| Crystal | Symmetry | Functional | Formation energy from the elements [eV atom⁻¹] |
|---|---|---|---|
| Li3USn2Se6 | No. 84 | ML-DFT (r2SCAN) | -1.07 |